Output of a DFT surrogate:

crystal & theory & remark & electron barrier [eV] \\
\hline
1L-WSe$_2$ channel with an Al$_{0.8}$Tm$_{0.2}$O$_{1.5}$ dielectric & ML-r2SCAN with hybrid band edges & a learned potential made the glass; this method failed a lab check; 4f levels left out & 1.62 \\